Approximate values: calculated results with some random noise added.

Modelling N in place of As at the interface of AlAs on GaAs(001) (1.56×10¹⁴ per cm²) with approximate HSE06, one finds that the change in band lineup (AlAs minus GaAs) is about 0.01 eV.
For an O vacancy defect next to Al at the Mg position in magnesium oxide (Fm-3m), the approximate HSE06 binding energy of the complex (energy released on pairing) for neutral pair from neutral constituents is about 0.32 eV.
Within approximate r2SCAN, the lowest total energy found for defects 4.61 Å apart minus that of the nearest pair in the -2 charge state for Ti at the Mo position next to Se at the S position in 2H-molybdenum disulphide comes to -0.15 eV.
The entry for N on O's site in InGaZnO4 (P2/m, an ordered alloy) records the approximate PBE0 ε(0/1−) − E_v as about 2.3 eV.
